Estimates from a network trained on simulations (not first-principles results):

With ML-DFT-r2SCAN, we obtain for a V2C contact on F-terminated diamond (111) an interfacial energy of -2.81 J/m2.
With ML-DFT-r2SCAN, we obtain for a TaGe2 contact on SiGe (001) an interfacial energy of 1.25 J/m2.
Calculations on Sc3RuC4 on AlGaSb2(001) with ML-DFT-r2SCAN yield an interfacial energy of 0.09 J/m2.
Calculations on an YGa2 contact on InP (001) with ML-DFT-r2SCAN yield an interfacial energy of -0.15 J/m2.